Estimates for ideal, clean interfaces

Within surrogate r2SCAN+rVV10, cubic Si(100) with a bcc Ta(100) overlayer (remark: this method failed a lab check: work of separation) is found to have a work of separation of 4.4 J m⁻².